Approximate values: calculated results with some random noise added.

For reference, the approximate DFT (r2SCAN) upper limit on E_mig for 3D diffusion for N migration by the interstitial mechanism in ZrO2 (P21/c, monoclinic, charge -3) (remark: The r2SCAN search in 96 sites also met a path whose top is at only about 1.2 eV) is about 2.62 eV.
Applied to diffusion of interstitial carbon in GeO2 (P3121, α-quartz, neutral charge state), approximate DFT (r2SCAN) gives the upper limit on E_mig for 3D diffusion as about 2.94 eV.
Evaluating the upper limit on E_mig for 3D diffusion for Br migration by the interstitial mechanism in GeO2 (P3121, α-quartz, charge +1) with approximate DFT (r2SCAN) gives about 1.67 eV.
[approximate DFT (r2SCAN)] The upper limit on E_mig for 3D diffusion for Ge migration by the vacancy mechanism in Ga2O3 (C2/m, β-phase, on Ga's site, paired with a vacancy of Ga, charge -2) is 3.67 eV.
When diffusion of interstitial arsenic in Si2N2O (Cmc21, orthorhombic, 1- charge state) is treated with approximate DFT (r2SCAN), the (1 0 0) in-plane migration barrier (upper bound) is 3.26 eV.
Result for diffusion of interstitial chlorine in Ga2O3 (C2/m, β-phase, 1+ charge state), approximate DFT (r2SCAN) level, upper limit on E_mig for 3D diffusion: about 2.06 eV.
Entry for diffusion of interstitial platinum in SnO (P4/nmm, tetragonal, neutral charge state): approximate DFT (r2SCAN) upper limit on E_mig for 3D diffusion = about 3.07 eV.
What does approximate DFT (r2SCAN) give for the upper limit on E_mig for 3D diffusion of diffusion of interstitial carbon in Si2N2O (Cmc21, orthorhombic, 2- charge state)? 2.7 eV.
When diffusion of interstitial copper in HfSiO4 (I41/amd, zircon-type, 2+ charge state, unpaired electrons: 1) is treated with approximate DFT (r2SCAN), the upper limit on E_mig for 3D diffusion is about 2.56 eV.
We report the approximate DFT (r2SCAN) upper limit on E_mig for 3D diffusion for the yttrium–vacancy pair moving on the hafnium sublattice in HfO2 (P21/c, monoclinic, 5- charge state) (remark: The guest and the vacancy have formal charges of one sign, so they may repel, and be kept together only by the definition) as 3.67 eV.
The entry for N migration by the interstitial mechanism in InGaZnO4 (P2/m, ordered crystalline, charge -1) records the approximate DFT (r2SCAN) (0 0 1) in-plane migration barrier (upper bound) as 1.3 eV.
Note on diffusion of interstitial bromine in ordered Hf0.5Zr0.5O2 (Pc, ordered ferroelectric, 1- charge state) (remark: In r2SCAN a form with the displaced host atom further from the guest, or the host further rearranged, lies up to 0.6 eV below the lowest compact form): upper limit on E_mig for 3D diffusion with approximate DFT (r2SCAN) is 2.33 eV.
